Estimates for ideal, clean interfaces

compound	theory	remark	work of separation [J/m²]
W5Si3(100)/NbGa3(101)	ML-estimated r2SCAN+rVV10	-	3
RhTe(10-11)/Al(110)	ML-estimated r2SCAN+rVV10	-	2.78
hexagonal Co(10-10)/NdBO3(100)	ML-estimated r2SCAN+rVV10	this method failed a lab check: work of separation	1.42
RuGe(110)/Lu2Ti2O7(110)	ML-estimated r2SCAN+rVV10	-	0.97
YH2(111)/GaAsO4(0001)	ML-estimated r2SCAN+rVV10	this method failed a lab check: work of separation	2.14
PtSb(10-11)/NbGa3(001)	ML-estimated r2SCAN+rVV10	-	2.41
HfMo2(110)/RbTbSe2(10-14)	ML-estimated r2SCAN+rVV10	this method failed a lab check: work of separation	1.59
P6/mmm ZrB2(11-20) on Pnnm CuSe2(010)	ML-estimated r2SCAN+rVV10	-	1.98
K(111)/As2Te3(001)	ML-estimated r2SCAN+rVV10	this method failed a lab check: work of separation	1
SrGa4(112)/ThCl4(001)	ML-estimated r2SCAN+rVV10	this method failed a lab check: work of separation	0.58
RuAl(110)/SrN6(011)	ML-estimated r2SCAN+rVV10	this method failed a lab check: work of separation	0.78
Pd(100)/BaCu2S2(101)	ML-estimated r2SCAN+rVV10	this method failed a lab check: work of separation	2.08
Ni(111)/ScB2(0001)	ML-estimated r2SCAN+rVV10	-	5.42
Li(110) on VN(001)	ML-estimated r2SCAN+rVV10	this method has passed no lab check, and failed one on pairs that react	1.89
Ta(110) on TaN-terminated ε-TaN-structured TaN(11−21)	ML-estimated r2SCAN+rVV10	this method has passed no lab check, and failed one on pairs that react	4.29
HoAs(100)/Ta2N(10-10)	ML-estimated r2SCAN+rVV10	-	2.17
Al(111)/BaMoO4(112)	ML-estimated r2SCAN+rVV10	this method failed a lab check: work of separation	0.65
V(110)/TiH2(101)	ML-estimated r2SCAN+rVV10	-	3.73
Nb(111)/Sc5Si3(0001)	ML-estimated r2SCAN+rVV10	-	3.85
Pm-3m LaZn(110) on Fm-3m Pt(111)	ML-estimated r2SCAN+rVV10	-	4.19
NbP(001)/BaTiF6(01-12)	ML-estimated r2SCAN+rVV10	this method failed a lab check: work of separation	1.07
ScGe(111)/PrH2(110)	ML-estimated r2SCAN+rVV10	-	1.3
InP(110)/ZnCl2(010)	ML-estimated r2SCAN+rVV10	-	0.72
TiSe2(0001)/hexagonal GaN(10-10)	ML-estimated r2SCAN+rVV10	this method failed a lab check: work of separation	0.52
Pm-3m BaNbO3(100) on P4/nmm PaAs2(001)	ML-estimated r2SCAN+rVV10	-	1.81
AcCl3(10-10)/SnO2(110)	ML-estimated r2SCAN+rVV10	-	0.87
P21/c Co2Al9(001) on Pnnm CrB4(100)	ML-estimated r2SCAN+rVV10	-	4.51
V6Si5(010)/FeNi(100)	ML-estimated r2SCAN+rVV10	-	5.11
Ag(100)/CaCrO4(101)	ML-estimated r2SCAN+rVV10	this method failed a lab check: work of separation	0.64
NbP(101)/Ag2BaGeS4(110)	ML-estimated r2SCAN+rVV10	this method failed a lab check: work of separation	1.62
Sn(100)/ZnSnAs2(101)	ML-estimated r2SCAN+rVV10	this method failed a lab check: work of separation	0.65
As(0001)/Na(111)	ML-estimated r2SCAN+rVV10	-	0.78